Within ML-r²SCAN, Nd2O2(O2) in Amm2 is found to have a calculated density of 6.49 g/cm³. Within ML-PBEsol, Ac6O5F in P6_3mc is found to have a calculated density of 9.7 g/cm³. ThTa in R-3m was studied in ML-r²SCAN, where its calculated density equals 13.5 g/cm³. Within ML-r2SCAN+rVV10, AuGa2S in R-3m is found to have a calculated density of 8.32 g/cm³.